This document contains no calculations or measurements, only machine-learned estimates of what each named method would give. Some random noise has been added.

Q: What is the estimated r²SCAN relaxed work of separation (cost per unit area of detaching the film, with the impurity on the more favourable face) for YF3(010) coated with Y(0001), with 4.5 atoms of boron per square nanometre at the boundary (remark: not checked against measurements)? A: about 0.9 J m⁻².
If estimated HSE06 is used for Si_O-Cr_Ti in anatase titanium(IV) oxide (#141), the resulting binding energy (positive if they attract) (between neutral defects) is about 0.1 eV.
Estimated HSE06 | the Ru–Mg complex (Ru_i–Mg_Ge) in tetragonal germanium dioxide | binding energy (neutral defects, energy cost of separating the pair) | about 5.00 eV
The estimated r2SCAN+rVV10 result for the relaxed separation work (lower of the values for leaving the impurity on the film or on the substrate) of Pt(111) deposited over boron at an areal density of 5.1 nm^-2 on corundum-type Al2O3(0001) (remark: this method failed a lab check: a work of adhesion's change between two substrates) is 2.59 J m⁻².
The segregation energy (negative when the best interface site is more stable than a site inside the semiconductor) for the Ti (hcp)/SiGe(001) interface with the Hf_i defect (remark: an idealized interface), according to estimated r²SCAN, is -4.0 eV.
Next is the interface between Fe(110) and Al-terminated LiAlO2(101) containing nitrogen at 0.21 monolayer coverage (remark: not checked against measurements), where estimated r²SCAN puts the relaxed separation work at 1.56 J m⁻².
For the binding energy (positive if they attract) (between neutral defects) of substitutional vanadium on the Ge site adjacent to substitutional P on the Si site in zinc-blende SiGe (chemically ordered alloy), estimated HSE06 yields 1.2 eV.
We consider an interstitial platinum atom trapped by the vacancy-dopant cluster S2V in diamond-cubic Ge (Fd-3m) (remark: all defects neutral), for which the estimated HSE06 interstitial-to-cluster binding energy is 2.5 eV.
The separation energy per unit area (after relaxation, impurity kept on the side that minimizes the energy) that estimated r2SCAN+rVV10 assigns to the Co(0001)/CaF2(111) junction incorporating an amount of hydrogen equivalent to 1/4 ML (remark: this method failed a lab check: a work of adhesion's change between two substrates) is 0.3 J m⁻².
